{"compound": "MgMn4P2", "space_group": "Cmmm, No. 65", "method": "ML-HSE06", "predicted VBM–CBM gap [eV]": 0.00}
{"compound": "amorphous In/Zn-doped SnO2 (12 cation % In and 5 cation % Zn)", "method": "ML-r2SCAN", "remark": "a learned potential made the glass", "total dielectric constant (electronic + ionic)": 14.8}
{"compound": "Zn2HfO4", "space_group": "P4322, No. 95", "system": "Zn_{i} diffusion, ion charge: 1, path: the easiest", "method": "ML-r2SCAN on a learned potential's paths", "diffusion energy barrier [eV]": 0.27}
{"compound": "Si3NiHg13S20", "space_group": "P21, No. 4", "method": "ML-r2SCAN", "hole effective mass [m0]": 2.92}
{"compound": "Ti4NSe5", "space_group": "C2/m, No. 12", "system": "(0 0 1) facet", "method": "ML-r2SCAN", "γ_surf [J/m2]": 0.22}
{"compound": "YAg (110) contact to PrAlO3 (10-14)", "method": "ML-r2SCAN+rVV10 with HSE06 band edges", "remark": "this method failed a lab check; 4f levels left out", "electron injection barrier [eV]": 0.95}
{"compound": "Pd", "space_group": "P63/mmc", "system": "dilute Zr solute", "method": "ML-r2SCAN", "E_sol relative to the pure solute element [eV]": -3.58}
{"compound": "stack of two SbAsO3 monolayers", "method": "ML-r2SCAN+rVV10", "remark": "this method failed a lab check", "work of separation [J/m2]": 0.358}
{"compound": "BaLaAuSeS2", "space_group": "Cmcm, No. 63", "system": "substitutional Mg on the La site (MgLa)", "method": "ML-r2SCAN+rVV10 with HSE06 band edges", "remark": "further charges may be stable", "E(1+/0) - E_VBM [eV]": 0.26}
{"compound": "CsK7Ca8F24", "space_group": "Pbcn, No. 60", "method": "ML-r2SCAN", "electronic contribution to the dielectric constant": 2.03}
{"compound": "P2O5", "space_group": "C2/c", "system": "neutral O vacancy, O-rich", "method": "ML-r2SCAN", "E_form [eV]": 3.73}
{"compound": "P4/nmm CaHBr(001) on I4/mmm Sr2TiO4(001), fit 2", "method": "ML-r2SCAN+rVV10 with HSE06 band edges", "valence band lineup (film measured from the substrate) [eV]": -2.47}